{"compound": "Au2Ni5Ru", "space_group": "Immm", "method": "ML-r²SCAN", "daylight through a 10 nm film [%]": 19.4}